Crystal & Symmetry & Case & Functional & Surface energy [J/m²] \\
\hline
CuTe2Br6 & P-1 & (01-1) surface & ML-r²SCAN+rVV10 & 0.16 \\